Estimates, from a fitted model

Columns: ML-estimated formation enthalpy [eV/atom]; ML-estimated melting temperature [kelvin]; ML-estimated shear modulus [GPa]; ML-estimated bulk modulus [GPa]
Yb₃Dy₄Pt₆Pb₁₆ -0.61 1223 26 75
CdHBrO (P63mc) -1.2 854 17 41
ScSb₂ -0.70 1350 37 65
FH₄BrO₄ -0.48 313 9 15
Sr₃Zn₂₂Ni₃Sn₄ -0.25 994 36 72
NaTiSO -2.2 1609 45 78
YIr3 -0.56 2171 53 210
Zn₁₀Zr₇ -0.38 1372 55 110
Mn₂Pd -0.28 1561 57 110
Cu5Pt -0.09 1273 55 170
Li₁₇Ge₄ -0.33 975 21 28
ScCu2Te2 -0.70 1379 29 55
MgMoH₆O₇ -1.5 670 17 33
Ta0.985S1.25Se0.75 -1.1 1551 30 49
Sr₄Fe₂SO₁₂ -2.4 1377 38 90
Li3AuSe2 -1.0 1113 18 35